Estimates, from a fitted model

Bi₂Lu₂SO₅ is described by an ML-estimated work function of 5.1 eV.